Surrogate-model predictions

monoclinic HfO2 in P2_1/c, In_Hf-Ni_Hf complex by ML-predicted hybrid DFT (HSE06) -> pairing energy ((In_Hf-Ni_Hf) (q = +1) formed from In_Hf (q = 0) + Ni_Hf (q = +1), positive = bound) 0.58 eV
β-Ga2O3, C_O-Fe_Ga complex by ML-predicted hybrid DFT (HSE06) -> pairing energy (Fermi level at the host's own trapped hole's level, positive = bound) -0.12 eV
wurtzite GaN in P6_3mc, Li_i-N_i complex by ML-hybrid DFT (HSE06) -> pairing energy (Fermi energy at the valence band edge, positive = bound) -0.71 eV
4H-SiC in P6_3mc, Bi_Si-C_i complex by surrogate hybrid DFT (HSE06) -> pairing energy (neutral pair from neutral constituents, positive = bound) 0.94 eV